Task: estimate the ML-r2SCAN+rVV10 result for Ti3B14 [C2/c].
Answer: predicted band gap E_g 0.0 eV

Task: estimate the ML-DFT (r2SCAN) result for LiSr(BH4)3 [Pna21].
Answer: static k value 6.2